Crystal & Theory & Interface energy [J/m²] \\
\hline
Re on top of ZnO(000-1) & ML-r²SCAN & 0.84 \\
Pt2Sn3 on top of AlN(10-10) & ML-r²SCAN & 2.09 \\
NbO on top of ZnS(001) & ML-r²SCAN & -1.00 \\
IrTe2 on GaN(000-1) & ML-r²SCAN & 1.57 \\
Ta on top of CdTe(110) & ML-r²SCAN & 0.88 \\
NiAl on top of InAs(001) & ML-r²SCAN & 1.30 \\
LaOs2 on top of InAlAs2(001) & ML-r²SCAN & -1.04 \\
TiZn3 on top of Ge(001) & ML-r²SCAN & 0.67 \\
TiSi2 on H-terminated diamond(110) & ML-r²SCAN & 0.82 \\
VCoSi on top of GaSb(001) & ML-r²SCAN & 1.74 \\
Au3In on top of AlP(001) & ML-r²SCAN & 0.51 \\
HfIr3 on top of AlGaN2(10-10) & ML-r²SCAN & 1.80 \\
NiGe on top of GaP(001) & ML-r²SCAN & 1.15 \\
Y5Ge3 on AlGaN2(0001) & ML-r²SCAN & 0.50 \\
YRh5 on top of CdS(10-10) & ML-r²SCAN & -0.57 \\
TaRu on top of AlSb(001) & ML-r²SCAN & 0.31 \\
GdB6 on top of Ge(111) & ML-r²SCAN & 0.94 \\
Ca2In on top of AlP(001) & ML-r²SCAN & -0.41 \\
Hf2Au on top of SiGe(001) & ML-r²SCAN & 0.38 \\
YB12 on InAlP2(001) & ML-r²SCAN & 1.30 \\
Ti3Ga on ZnSe(001) & ML-r²SCAN & 0.01 \\
ZrGa on top of AlP(110) & ML-r²SCAN & 0.26 \\
YGa on top of SiGe(001) & ML-r²SCAN & -0.15 \\
TiSi on InP(110) & ML-r²SCAN & 0.72 \\